Estimated by a model fitted to DFT

Calculations on F-43m TiCoSb(110) on P21/c SrBiO3(010) with estimated r²SCAN+rVV10 yield a work of interfacial separation of 3.2 J m⁻².
Calculations on orthorhombic BaPd(111)/body-centered cubic V(110) with estimated r²SCAN+rVV10 yield a work of interfacial separation of 2.4 J m⁻².
Calculations on orthorhombic PtSi(011)/rhombohedral NaInS<sub>2</sub>(10-11) with estimated r²SCAN+rVV10 (remark: this method failed a lab check: work of separation) yield a work of interfacial separation of 0.9 J m⁻².
With estimated r²SCAN+rVV10, we obtain for Nb(110) on top of WSi-terminated W5Si3-structured W<sub>5</sub>Si<sub>3</sub>(110) (remark: this method has passed no lab check, and failed one on pairs that react) a work of separation (WoS) of 4.8 J m⁻².
Calculations on face-centered cubic Al(110)/B2 ThTe(100) with estimated r²SCAN+rVV10 yield a work of interfacial separation of 2.7 J m⁻².
Calculations on Im-3m Ta(100) on Immm V3B4(110) with estimated r²SCAN+rVV10 yield a work of interfacial separation of 4.8 J m⁻².
With estimated r²SCAN+rVV10, we obtain for B2 NdZn(111)/tetragonal CoSn<sub>2</sub>(110) a work of interfacial separation of 2.8 J m⁻².
With estimated r²SCAN+rVV10, we obtain for Pbam Ru5Si3(110) on Fm-3m Rb2O(110) (remark: this method failed a lab check: work of separation) a work of interfacial separation of 1.6 J m⁻².
Calculations on tetragonal InGaP<sub>2</sub>(100) [zincblende (110)]/orthorhombic LaGaO<sub>3</sub>(001) with estimated r²SCAN+rVV10 yield a work of interfacial separation of 1.4 J m⁻².
Calculations on MgCu2-type NdPt<sub>2</sub>(100)/Mn5Si3-type Ti<sub>5</sub>Si<sub>3</sub>(0001) with estimated r²SCAN+rVV10 yield a work of interfacial separation of 3.9 J m⁻².
Calculations on Ce(111) on top of C-terminated antiperovskite-structured Ti<sub>3</sub>AlC(111) with estimated r²SCAN+rVV10 (remark: this method has passed no lab check, and failed one on pairs that react) yield a work of separation (WoS) of 3.5 J m⁻².
Calculations on P63/mmc InGaO3(0001) on P63/mmc CuScO2(10-10) with estimated r²SCAN+rVV10 yield a work of interfacial separation of 1.7 J m⁻².
Calculations on hexagonal LiO(10-12)/cubic MgSe<sub>2</sub>(100) with estimated r²SCAN+rVV10 yield a work of interfacial separation of 1.2 J m⁻².
Calculations on tetragonal Zr<sub>2</sub>Ni(110)/cubic GaSb(100) with estimated r²SCAN+rVV10 (remark: this method failed a lab check: work of separation) yield a work of interfacial separation of 3.2 J m⁻².
With estimated r²SCAN+rVV10, we obtain for P63/mcm Y5Ge3(10-10) on Cmcm Hf3AlN(010) a work of interfacial separation of 3.3 J m⁻².
With estimated r²SCAN+rVV10, we obtain for hexagonal HfB<sub>2</sub>(10-11)/tetragonal PaAs<sub>2</sub>(001) a work of interfacial separation of 2.2 J m⁻².
Calculations on face-centered cubic Au(110)/tetragonal Mo<sub>5</sub>Ge<sub>3</sub>(110) with estimated r²SCAN+rVV10 yield a work of interfacial separation of 3.1 J m⁻².
With estimated r²SCAN+rVV10, we obtain for orthorhombic LaYO<sub>3</sub>(100)/cubic SrF<sub>2</sub>(110) a work of interfacial separation of 1 J m⁻².
With estimated r²SCAN+rVV10, we obtain for CsCl-type ErMg(111)/zinc-blende AgI(110) (remark: this method failed a lab check: work of separation) a work of interfacial separation of 1.9 J m⁻².
Calculations on tetragonal CuGaS<sub>2</sub>(110)/rhombohedral RbSmO<sub>2</sub>(10-14) with estimated r²SCAN+rVV10 yield a work of interfacial separation of 0.8 J m⁻².
With estimated r²SCAN+rVV10, we obtain for I4/mcm Mo2B(001) on Pm-3m TiTc(100) a work of interfacial separation of 5.5 J m⁻².
With estimated r²SCAN+rVV10, we obtain for P6222 TaGe2(10-10) on P42/mnm TaO2(100) a work of interfacial separation of 1.3 J m⁻².
Calculations on rhombohedral perovskite LaCuO<sub>3</sub>(10-14)/tetragonal TiAl(101) with estimated r²SCAN+rVV10 yield a work of interfacial separation of 5.9 J m⁻².
Calculations on Pm-3m Ni3Si(111) on Pnma SrCO3(100) with estimated r²SCAN+rVV10 (remark: this method failed a lab check: work of separation) yield a work of interfacial separation of 0.8 J m⁻².
With estimated r²SCAN+rVV10, we obtain for Pnnm Ti2Se(010) on P-3m1 La2O3(0001) (remark: this method failed a lab check: work of separation) a work of interfacial separation of 1.9 J m⁻².
With estimated r²SCAN+rVV10, we obtain for body-centered cubic V(100)/trigonal HfSe<sub>2</sub>(0001) (remark: this method failed a lab check: work of separation) a work of interfacial separation of 1.4 J m⁻².
With estimated r²SCAN+rVV10, we obtain for La(001) on Ru-ended RuSi(111) (caesium chloride structure) (remark: this method has passed no lab check, and failed one on pairs that react) a work of separation (WoS) of 3.8 J m⁻².
With estimated r²SCAN+rVV10, we obtain for Cmcm TiSi2(010) on Fm-3m Co2FeAl(100) a work of interfacial separation of 4.6 J m⁻².
Calculations on rhombohedral Ni<sub>3</sub>S<sub>2</sub>(10-11)/oP<sub>10</sub>-CrB<sub>4</sub>(101) with estimated r²SCAN+rVV10 yield a work of interfacial separation of 2.7 J m⁻².
Calculations on body-centered cubic V(100)/cubic antiperovskite K<sub>3</sub>OI(100) with estimated r²SCAN+rVV10 (remark: this method failed a lab check: work of separation) yield a work of interfacial separation of 1.6 J m⁻².
Calculations on P63/mmc Ru(10-11) on Pm-3m NbIr3(111) with estimated r²SCAN+rVV10 yield a work of interfacial separation of 5.9 J m⁻².
With estimated r²SCAN+rVV10, we obtain for tetragonal FePt(100)/cubic La<sub>2</sub>Hf<sub>2</sub>O<sub>7</sub>(110) (remark: this method failed a lab check: work of separation) a work of interfacial separation of 1.1 J m⁻².